crystal; symmetry; system; functional; result
film of t-ZrO₂ (100) on Ba₂PbO₄ (110), fit 2; -; -; ML-r²SCAN+rVV10 with HSE06 band edges; valence offset (film less substrate) -0.45 eV
MnTe₂O₅ (111̄) surface; C2/c, no. 15; from the bulk band edges; ML-r²SCAN+U; ionization potential 4.94 eV